Estimated by a model fitted to DFT

α-Al2O3, F_O substitution paired with lithium replacing an aluminum atom by ML-HSE06 (remark: shallow levels aren't counted) -> (+2/+1) level measured from the valence band maximum 0.31 eV
Hf0.5Zr0.5O2 in hafnia's polar orthorhombic form, with Hf and Zr in alternate (001) planes, Li on Zr's site next to S on O's site by ML-HSE06 (remark: shallow levels aren't counted) -> transition level above valence band (-1/-3) 2.94 eV
monoclinic HfO2, Al_Hf-V_Hf complex by ML-HSE06 (remark: shallow levels aren't counted) -> 0/-1 level, VBM-referenced 1.23 eV
α-CaF2, Na on Ca's site next to Sb on Ca's site by ML-HSE06 (remark: shallow levels aren't counted) -> transition level above valence band (0/-2) 6.92 eV
rutile SnO2, La on Sn's site next to interstitial Na by estimated HSE06 (remark: shallow levels aren't counted) -> thermodynamic +2/+1 level above the valence band 0.08 eV
zircon, ZrSiO4, niobium replacing a zirconium atom beside magnesium substituting for silicon by ML-HSE06 (remark: shallow levels aren't counted) -> +2/+1 thermodynamic level (from VBM) 0.36 eV
monoclinic ZrO2, single F atom replacing O next to Fe at a site normally held by Zr by estimated HSE06 (remark: shallow levels aren't counted) -> +2/+1 ionization level above the VBM 0.64 eV
4H-SiC, Mg_Si substitution next to a Si atom occupying a C site by surrogate HSE06 (remark: shallow levels aren't counted) -> +2/0 level, VBM-referenced 0.92 eV
zinc-blende GaP, first-neighbour pair formed by a vacant Ga site and one Cu atom in place of a host Ga atom by estimated HSE06 (remark: shallow levels aren't counted) -> -4/-5 thermodynamic level (from VBM) 2.17 eV
bixbyite In2O3, Si_O substitutional defect and one Br atom in place of a host O atom side by side by ML-HSE06 (remark: shallow levels aren't counted) -> E(+7/+5) − E_VBM 0.99 eV
β-Ga2O3, niobium substituting for gallium paired with a Te_O substitution by ML-HSE06 (remark: shallow levels aren't counted) -> transition level above valence band (+2/+1) 2.79 eV
alpha-GaN, Ta on Ga's site next to a vacancy of Ga by surrogate HSE06 (remark: shallow levels aren't counted) -> 0/-1 charge-state transition energy above the VBM 1.52 eV